Estimated by a model fitted to DFT

At the ML-r2SCAN+rVV10 level, MoSi2-type TaNi₂(110)/cubic YMg(110) shows a work of separation of 3.1 J/m².

According to ML-r2SCAN+rVV10, D03 Fe₃Al(100)/cubic Ge(110) (remark: this method failed a lab check: work of separation) has a work of separation of 3.1 J/m².

According to ML-r2SCAN+rVV10, I4/mmm VNi3(112) on Immm LiC(101) (remark: this method failed a lab check: work of separation) has a work of separation of 1.9 J/m².

At the ML-r2SCAN+rVV10 level, zinc-blende ZnTe(110)/orthorhombic Sc₂S₃(001) shows a work of separation of 0.3 J/m².

According to ML-r2SCAN+rVV10, fcc Au(111)/orthorhombic Ca₂Sn(001) (remark: this method failed a lab check: work of separation) has a work of separation of 1.9 J/m².

According to ML-r2SCAN+rVV10, WC-type MoP(0001)/orthorhombic SiS₂(100) (remark: this method failed a lab check: work of separation) has a work of separation of 2.4 J/m².

At the ML-r2SCAN+rVV10 level, Pnma Pt2Ge3(100) on R-3m LiRhO2(0001) (remark: this method failed a lab check: work of separation) shows a work of separation of 0.8 J/m².

At the ML-r2SCAN+rVV10 level, cubic LiBr(110)/tetragonal LiOH(001) shows a work of separation of 0.2 J/m².

According to ML-r2SCAN+rVV10, cubic C(111)/rhombohedral MnTiO₃(0001) has a work of separation of 1.3 J/m².

At the ML-r2SCAN+rVV10 level, Pnma Sb2Se3(100) on P-3m1 SrMg2Sb2(0001) shows a work of separation of 0.4 J/m².

According to ML-r2SCAN+rVV10, cubic InP(111)B/trigonal La₂O₂S(0001) has a work of separation of 0.7 J/m².

According to ML-r2SCAN+rVV10, β-Ta₂N(0001)/rhombohedral TlSbTe₂(011̄2) (remark: this method failed a lab check: work of separation) has a work of separation of 2.6 J/m².

At the ML-r2SCAN+rVV10 level, orthorhombic Na₂PtO₂(011)/tetragonal ScVO₄(101) shows a work of separation of 1.4 J/m².

At the ML-r2SCAN+rVV10 level, Pm-3m ScPt(110) on P-3m1 Ta2C(0001) shows a work of separation of 3.8 J/m².

According to ML-r2SCAN+rVV10, B2 VTc(110)/D03 Fe₃Al(100) has a work of separation of 4.6 J/m².

At the ML-r2SCAN+rVV10 level, orthorhombic TlF₃(010)/orthorhombic Ca₂SnO₄(010) shows a work of separation of 1.6 J/m².